Predictions of a model fitted to DFT for real and hypothetical materials (not first-principles results).

When Er2ZnS4 in Pnma is calculated with ML-DFT-HSE06, the clamped-ion dielectric permittivity ε(∞) is 5.23.
When Li4Ge3Au2O9 in Cmc21 is calculated with ML-DFT-HSE06, the clamped-ion dielectric permittivity ε(∞) is 3.45.
We ran ML-r2SCAN and r2SCAN+rVV10 on Y3MnAlS7 (yttrium manganese aluminum sulfide) in P63 and found that its clamped-ion dielectric permittivity ε(∞) is 6.53.
We ran ML-DFT-HSE06 on TiSbO4 in Cmm2 and found that its clamped-ion dielectric permittivity ε(∞) is 5.34.